Approximate values: calculated results with some random noise added.

The approximate DFT (r2SCAN) data give the (2-/-) level relative to the valence band maximum for the C_O–La_Hf center in polar orthorhombic HfO2 (Pca2_1) as about 2.86 eV.
For a system consisting of the W_Hf–Y_Zr center in ordered Hf0.5Zr0.5O2 (Pc, ordered arrangement of the alloy atoms) (remark: some electrons of W_Hf–Y_Zr(-5) may be the host's own; some electrons of W_Hf–Y_Zr(-7) may be the host's own; W_Hf–Y_Zr(-7) may not be converged), the approximate DFT (r2SCAN) (7-/5-) level relative to the valence band maximum is about 5.00 eV.
The (3-/2-) level relative to the valence band maximum obtained with approximate hybrid DFT (HSE06) for the Nb_Sn–Va_Sn center in rutile SnO2 (P4_2/mnm) (remark: Nb_Sn–v_Sn can rearrange into a lower defect) is about 2.5 eV.
For the Bi_Si–H_i center in diamond cubic Si (Fd-3m) (remark: at or just beyond a band edge in HSE06), the (0/2+) level relative to the valence band maximum at the approximate hybrid DFT (HSE06) level of theory is about -0.3 eV.
For Ag on Zn's site next to a vacancy of Zn in zinc-blende ZnS (F-43m) (remark: the host may rearrange around Ag_Zn–v_Zn(0); Ag_Zn–v_Zn can rearrange into a lower defect), the (-/0) level relative to the valence band maximum at the approximate hybrid DFT (HSE06) level of theory is 1.18 eV.
The predicted (0/+) level relative to the valence band maximum for the P_Si–Ti_Hf center in HfSiO4 (I4_1/amd), using approximate hybrid DFT (HSE06), is 3.42 eV.
Using approximate DFT (r2SCAN), we find that the (0/+) level relative to the valence band maximum for the Al_B–C_N center in h-BN is about 0.7 eV.
In approximate DFT (r2SCAN), the (2-/0) level relative to the valence band maximum associated with Be on Ga's site next to interstitial H in zinc-blende GaAs (F-43m) (remark: at or just beyond a band edge in HSE06) is 1.08 eV.
The table lists the approximate hybrid DFT (HSE06) (2+/3+) level relative to the valence band maximum for the F_O–N_O center in α-Al2O3 as about 0.69 eV.
The (0/+) level relative to the valence band maximum that approximate PBE0 assigns to the F_O–Va_Si center in zircon (ZrSiO4) (remark: F_O–v_Si(+1) can rearrange into a lower defect; the host may rearrange around F_O–v_Si(+1); F_O–v_Si can rearrange into a lower defect) is about 1.87 eV.
For a vacancy of N next to a vacancy of Si in Si2N2O (Cmc21) (remark: v_N–v_Si(-1) can rearrange into a lower defect; v_N–v_Si can rearrange into a lower defect), approximate DFT (r2SCAN) gives the (-/0) level relative to the valence band maximum as 1.61 eV.
The entry for the Al_Hf–N_O center in ordered Hf0.5Zr0.5O2 (Pc, ordered arrangement of the alloy atoms) records the approximate PBE0 (+/3+) level relative to the valence band maximum as 2.58 eV.
